Properties predicted by machine learning for real and hypothetical materials (not simulated directly):

| compound | symmetry | functional | magnitude of the spin polarization at the Fermi level [%] |
|---|---|---|---|
| FeAu$_2$Mg$_5$ | P-1, no. 2 | ML-r²SCAN+rVV10 | 0.9 |